Estimates, from a fitted model

Each compound, then its ML-estimated highest zone-centre phonon frequency [cm-1]
HoP12 | 537
AsMnS$_3$ (C2/m, No. 12) | 411
Te$_4$Ti | 257
NaO$_4$VZn | 886
ClCs$_7$O$_{32}$Se$_8$V$_2$ | 997
Cu2Sc2Si4O13 | 1112
IKN | 1179
BFN$_2$Pb$_2$ | 1608